- Ba2Y2Zn6FeCoO14 in Cmc21: ML-r2SCAN+U and PBEsol+U static dielectric constant κ 15.8
- Sc₃Co₂Ni₇ in P3̄, #147: ML-r2SCAN meta-GGA predicted bandgap energy 0.00 eV
- NiAl deposited on AlN(0001̄): ML-r2SCAN with HSE06 band edges (remark: this method failed a lab check) Schottky barrier to the conduction band 2.10 eV
- ZnBeS2 in P3m1, (01-12) surface: ML-r2SCAN+rVV10 E_surf 0.65 J/m2
- Sr₄Ni₃O₉ in P321, #150: ML-r2SCAN meta-GGA predicted bandgap energy 1.19 eV
- Al₄GeC₄ in P6₃mc, #186, neutral V_C defect, C-rich limit: ML-r2SCAN meta-GGA E_f 1.73 eV
- Ti₂C(111)/BAs(110) stack: ML-r2SCAN+rVV10 (remark: this method failed a lab check) work of interfacial separation 3.81 J/m2
- stack with a mixed oxide of beryllium (75%) and boron (25%) between amorphous SiO₂ and amorphous HfO₂: ML-r2SCAN meta-GGA (remark: a learned potential made the glass; this method failed a lab check; the HfO2 is largely crystalline) threshold voltage shift 0.077 V
- FrLaS₂ in R3̄m, #166: ML-r2SCAN+rVV10 hole effective mass 1.52 m_e
- InMoO₄ in Cmmm, #65: ML-r2SCAN meta-GGA static dielectric constant κ 38.2
- amorphous Se₅₈Sb₂₁S₂₁: ML-r2SCAN+D3 (remark: a learned potential made the glass) energy of formation (E_form) -0.03 eV atom⁻¹
- Ba5Se4O in Immm, K on Ba's site, in the growth that favours it most: ML-r2SCAN+rVV10 with HSE06 band edges (remark: further charges may be stable) formation energy with the Fermi level at midgap 0.00 eV
- BaSnO₃/PbHfₓGe₁₋ₓO₃ (x = 0.25) interface, strained to PbHf₀.₂₅Sn₀.₇₅O₃ (001): an ML model of a dielectric-dependent hybrid + SOC (remark: this method failed a lab check) valence-band edge of BaSnO₃ above that of PbHf₀.₂₅Ge₀.₇₅O₃ -1.24 eV
- KNdS2 in R-3m: ML-r2SCAN meta-GGA high-frequency dielectric constant ε∞ (r2SCAN) 4.59
- SrTe₂ in I4/mcm, #140: ML-r2SCAN+rVV10 CBM effective mass 0.46 m_e
- KDy₆InSe₁₁ in I4̄c2, #120, Sb_Se defect, in the growth limit that most favours this defect: ML-r2SCAN with HSE06 band edges (remark: further charges may be stable) formation energy with the Fermi level at midgap 1.91 eV